Machine-learning estimates, not calculations

Compound; Theory; Remark; Work of separation [J/m2]
SrMg₂Sb₂(0001) with a ZrAl₃(001) overlayer; ML-r2SCAN+rVV10; this method failed a lab check: work of separation; 1.15
P4/mmm CoPt(001) on R3m KBrO3(11-20); ML-r2SCAN+rVV10; this method failed a lab check: work of separation; 3.63
B₆P(01-12) with a Ti₂InN(0001) overlayer; ML-r2SCAN+rVV10; this method failed a lab check: work of separation; 5.34
PbTe(100) with a Ca₄Sb₂O(001) overlayer; ML-r2SCAN+rVV10; -; 0.9
Immm V3B4(110) on I41/amd Mo2N(001); ML-r2SCAN+rVV10; -; 4.53
Pt(111) bonded to KMgF₃(110); ML-r2SCAN+rVV10; this method failed a lab check: a work of adhesion's change between two substrates; 0.52
Ni₃S₂(01-12) with a Pd₂₀Te₇(01-12) overlayer; ML-r2SCAN+rVV10; -; 2.12
Bi₂O₂S(011) with a hexagonal Si₃N₄(0001) overlayer; ML-r2SCAN+rVV10; -; 1.59
Pm-3m BaMoO3(111) on I41/amd BaCu2O2(100); ML-r2SCAN+rVV10; this method failed a lab check: work of separation; 1.61
SiS₂(110) with a TmTl(100) overlayer; ML-r2SCAN+rVV10; this method failed a lab check: work of separation; 2.03
tetragonal YSi₂(103) with a RuB₂(100) overlayer; ML-r2SCAN+rVV10; -; 2.61
monoclinic BiVO₄(11-1) with a Mo₂GaC(0001) overlayer; ML-r2SCAN+rVV10; this method failed a lab check: work of separation; 2.17
PbBrF(001) with a ScF₃(100) overlayer; ML-r2SCAN+rVV10; -; 0.4
Pb(111) on V-ended VB2(0001) (aluminium diboride structure); ML-r2SCAN+rVV10; this method has passed no lab check, and failed one on pairs that react; 2.81
Fe₃Al₂Si₄(001) with a NiAs(10-11) overlayer; ML-r2SCAN+rVV10; -; 3.52
InBi(102) with a SrAg₅(0001) overlayer; ML-r2SCAN+rVV10; -; 1.27
Be(0001) bonded to NaTaO₃(010); ML-r2SCAN+rVV10; this method failed a lab check: a work of adhesion's change between two substrates; 0.42
Mn₂Au(001) with a SmRh(100) overlayer; ML-r2SCAN+rVV10; -; 3.59
Im-3m Mo(111) on Pm-3m FeNi3(111); ML-r2SCAN+rVV10; -; 4.47
I-42d MgSiAs2(101) on F-43m TiPtGe(100); ML-r2SCAN+rVV10; -; 1.93
P63/mmc CrSb(10-10) on P63/mmc Cr2AlC(10-10); ML-r2SCAN+rVV10; -; 1.32
Fd-3m LaRh2(100) on I-42m Cu2ZnGeS4(001); ML-r2SCAN+rVV10; this method failed a lab check: work of separation; 2.17
Pm-3m VRh3(100) on Fd-3m HfW2(100); ML-r2SCAN+rVV10; -; 5.55
R-3m CaCN2(01-12) on Pnma SrCaSn(100); ML-r2SCAN+rVV10; -; 0.71